According to ML-r²SCAN+U, V3FeAsO11 (Cmce) (at 300 K) has an isotopically pure lattice thermal conductivity of 6 W/mK.
At the ML-r²SCAN+rVV10 level, ordered ZnTe0.75S0.25 (P-43m) shows an isotropic average of the lattice thermal conductivity tensor at room temperature without isotopic disorder (phonon Boltzmann equation, r2SCAN meta-GGA) of 12 W/mK.
According to ML-DFT-r2SCAN, Sr2Sc2O5 (Ima2) (temperature: 300) has an isotropic average of the lattice thermal conductivity tensor at room temperature without isotopic disorder (phonon Boltzmann equation, r2SCAN meta-GGA) of 3.0 W/mK.
At the ML-r²SCAN+rVV10 level, K2ZnSnTe4 (I-42m) shows an isotropic average of the lattice thermal conductivity tensor at room temperature without isotopic disorder (phonon Boltzmann equation, r2SCAN meta-GGA) of 1.4 W/mK.
According to ML-DFT-r2SCAN, Y3BiO6 (P2_1) has an isotropic average of the lattice thermal conductivity tensor at room temperature without isotopic disorder (phonon Boltzmann equation, r2SCAN meta-GGA) of 2.8 W/mK.
At the ML-DFT-r2SCAN level, GdMnS2F (Pnma) (at 300 K) shows an isotopically pure lattice thermal conductivity of 2.1 W/mK.
At the ML-r²SCAN+rVV10 level, Mg3BiAs2P (Pnma) (at 300 K) shows an isotopically pure lattice thermal conductivity of 1.6 W/mK.
According to ML-r²SCAN+rVV10, Sb3AsO6 (P3_2) (at 300 K) has an isotopically pure lattice thermal conductivity of 1.2 W/mK.
At the ML-DFT-r2SCAN level, BaZnSi2N4 (I-4) (at 300 K) shows an isotopically pure lattice thermal conductivity of 9 W/mK.
According to ML-DFT-r2SCAN, Rb2CdSnTe4 (I-42m) has an isotropic average of the lattice thermal conductivity tensor at room temperature without isotopic disorder (phonon Boltzmann equation, r2SCAN meta-GGA) of 0.9 W/mK.
According to ML-r²SCAN+rVV10, Rb5PaTa2PtS14 (P-1) has an isotropic average of the lattice thermal conductivity tensor at room temperature without isotopic disorder (phonon Boltzmann equation, r2SCAN meta-GGA) of 0.6 W/mK.
At the ML-DFT-r2SCAN level, Y2InScTe6 (P2_1/c) (at 300 K) shows an isotopically pure lattice thermal conductivity of 0.8 W/mK.
At the ML-DFT-r2SCAN level, ZnGa2Se4 (P-42m) (at 300 K) shows an isotopically pure lattice thermal conductivity of 10 W/mK.
According to ML-DFT-r2SCAN, HfMgCdHg2Se6 (P2_1/m) has an isotropic average of the lattice thermal conductivity tensor at room temperature without isotopic disorder (phonon Boltzmann equation, r2SCAN meta-GGA) of 0.6 W/mK.
According to ML-DFT-r2SCAN, Ag2BiScS4 (Cm) (at 300 K) has an isotopically pure lattice thermal conductivity of 0.7 W/mK.
According to ML-r²SCAN+rVV10, Sc6BePdBr12 (P1) (at 300 K) has an isotopically pure lattice thermal conductivity of 1.0 W/mK.